Estimates for ideal, clean interfaces

ML-estimated r²SCAN+rVV10 gives tetragonal TaP (001) with a cubic HfN (100) overlayer a work of separation of 5.57 J/m².
ML-estimated r²SCAN+rVV10 predicts that cubic HoS (100) with a hexagonal NiSb (10-10) overlayer has a work of separation of 1.23 J/m².